Compound & Space group & Case & Functional & Vacuum work function [eV] \\
\hline
Fe5Ta2 & #15 & (10-1) facet & ML-DFT (r2SCAN) & 4.07 \\